Machine-learning estimates, not calculations

Crystal; Functional; Remark; W_sep [J/m^2]
Fm-3m Cu(111) on F-43m ZnTe(111)B; estimated r2SCAN+rVV10; this method failed a lab check: work of separation; 1.04
Pm-3m NdCd(110) on Ia-3 Dy2O3(110); estimated r2SCAN+rVV10; this method failed a lab check: work of separation; 1.87
Pbam Y4C5(010) on P-62m Pd2Si(10-10); estimated r2SCAN+rVV10; -; 3.31
P2₁/c Pt₅Se₄(001)/Fm3̄m NdTe(100) interface; estimated r2SCAN+rVV10; -; 1.58
C2/m TaSb₂(001)/Cmcm AgCuS(100) interface; estimated r2SCAN+rVV10; this method failed a lab check: work of separation; 1.93
P-3m1 PtTe2(0001) on Pm-3m Ni3Si(111); estimated r2SCAN+rVV10; -; 1.62
Ima2 Ba₂In₂O₅(100)/Fm3̄m SrF₂(110) interface; estimated r2SCAN+rVV10; -; 1.25
I4/mmm Pt₂Si(100)/P6₃/mmc InSe(0001) interface; estimated r2SCAN+rVV10; this method failed a lab check: work of separation; 0.55
I-42m V3S(100) on Fm-3m Li3Sb(100); estimated r2SCAN+rVV10; this method failed a lab check: work of separation; 1.95
P6/mmm ZrB₂(0001)/Imm2 Cu₂GeTe₃(121) interface; estimated r2SCAN+rVV10; -; 2.83
I4/mmm NbGa₃(001)/P6̄m2 TaN(112̄0) interface; estimated r2SCAN+rVV10; -; 3.42
P4̄m2 Si₃Ge(110) [diamond structure (100)]/F4̄3m SiGe(110) interface; estimated r2SCAN+rVV10; -; 2.2
Pm3̄m NiAl(110)/P4/mmm MnIr(110) interface; estimated r2SCAN+rVV10; -; 4.15
Fd-3m LiZn(100) on Cmcm NbB(010); estimated r2SCAN+rVV10; -; 2.88
ZnO(112̄0) covered by Pd(001); estimated r2SCAN+rVV10; this method failed a lab check: a work of adhesion's change between two substrates; 1.54
Fm3̄m SrF₂(110)/Cmcm BaCu₄S₃(011) interface; estimated r2SCAN+rVV10; -; 0.44
Pnma Sr₂Si(001)/C2/c GdNbO₄(010) interface; estimated r2SCAN+rVV10; -; 0.88
Fm3̄m Al(110)/I4/m Ti₄O₅(100) interface; estimated r2SCAN+rVV10; -; 1.78
Fd3̄m Si(111)/P2₁/c HfO₂(101̄) interface; estimated r2SCAN+rVV10; -; 1.78
P6/mmm ThNi₂(0001)/P6/mmm YSi₂(112̄0) interface; estimated r2SCAN+rVV10; -; 3.79
P4/mmm CuAu(101) on P4/nmm PbBrF(001); estimated r2SCAN+rVV10; this method failed a lab check: work of separation; 0.44
P6̄m2 WN(101̄0)/P3̄m1 CaI₂(0001) interface; estimated r2SCAN+rVV10; this method failed a lab check: work of separation; 0.29
Pnma SrCaSi(001)/R3̄ ZnSnF₆(011̄2) interface; estimated r2SCAN+rVV10; -; 2.1
Pm-3m NdCd(111) on Fddd TiSi2(001); estimated r2SCAN+rVV10; -; 2.4